Estimates, from a fitted model

Columns: ML-estimated thermal conductivity k [W/(cm K)]; ML-estimated formation energy [eV/atom]; ML-estimated Debye temperature [K]
Cu₃NbS₃.₉₂Se₀.₀₈: 0.0380, -0.71, 289
CdSnAsP: 0.0452, -0.17, 246
YEuO₃: 0.0454, -3.73, 421
HgPtS₂: 0.0389, -0.33, 154
RbLaSnHg₂S₆: 0.00470, -1.04, 185
Ba₂FeTe₂BrO₇: 0.0151, -2.03, 252
SnS1.8Se0.2: 0.0277, -0.52, 230
DyMnGa5: 0.256, -0.39, 339
Zn2SnSe4 (space group Pnma): 0.0202, -0.66, 225
Dy₃Nb₀.₉₈Re₀.₀₂O₇: 0.0098, -3.63, 434
CeSb₃: 0.096, -0.75, 210
triclinic Cr₂Pb₄O₇ (space group P1̄, triclinic): 0.0184, -1.60, 237
KGd(SO₄)₂: 0.0264, -2.36, 365
Mo0.1Ru0.9Se1.97: 0.061, -0.55, 361
SnPdSi: 0.247, -0.40, 252
CaVO₂(AsO₄): 0.0465, -2.34, 504
CrInSn2: 0.084, -0.03, 216
GePbS₂: 0.0084, -0.47, 192
trigonal Ti₁.₀₀₇S₁.₂Se₀.₈ (space group P3̄m1, trigonal): 0.0404, -1.37, 274
cubic Cd₂Ge (space group Fm3̄m, cubic): 0.176, 0.01, 230
KRhO2: 0.076, -1.32, 444
BaGeN2: 0.059, -0.75, 344
orthorhombic potassium metathiosilicate (space group Cmc2₁, orthorhombic): 0.0123, -1.34, 232
Hg₀.₉₇Co₀.₀₃S: 0.0086, -0.25, 143
GeTi4Te4: 0.0125, -0.81, 256
monoclinic Tb₁.₅₈Tm₀.₄₂S₃ (space group C2/m, monoclinic): 0.0151, -2.34, 282
ZrGeSn: 0.226, -0.64, 350
CuF₂SSb: 0.0101, -1.36, 252
ZnSi2Ag6Bi2S11: 0.00265, -0.44, 202
MnP2: 0.136, -0.46, 709
rhombohedral Na₂ZrTeO₆ (space group R3, rhombohedral): 0.0364, -2.31, 562
TlCo2Cl5 (space group I4/mcm): 0.0096, -1.08, 175